Estimates, from a fitted model

For each compound: ML-estimated phonon thermal conductivity [W/(m K)]; ML-estimated characteristic Debye temperature [kelvins]; ML-estimated shear modulus [GPa]
SrRbAs: 1.18 180 11.1
Mg₅EuCaAgSb₅: 1.92 250 27.0
In₃SbSe₇Ge: 0.74 180 14.9
Sr₂S₂Mg: 2.66 300 26.0
Ag₂BaO₂: 1.35 200 21.3
BiAg₂GaS₄ (#82): 0.432 190 16.0
ReTeSe: 10.1 240 45.1
RuP₂Te: 10.1 360 68